ML estimates for possibly hypothetical materials (not first-principles results):

IrSn on AlN(10-10)
functional: ML-r²SCAN with HSE06 band edges
remark: this method failed a lab check
electron Schottky barrier: 3.12 eV

rhombohedral Pt5Co4In13ZrMg3 (No. 166), (10-14) surface
functional: ML-RPBE
DFT-RPBE adsorption energy E_ads of C: 2.61 eV

film of Si0.8Zr0.2O2 on AlGaAs2
functional: ML-r²SCAN with hybrid band edges
remark: a learned potential made the glass; this method failed a lab check
CBO (Si0.8Zr0.2O2 − AlGaAs2): 2.40 eV

amorphous Si60Mg31Ge9 oxide
functional: ML-r²SCAN+rVV10
remark: a learned potential made the glass
mass density ρm: 2.74 g/cm^3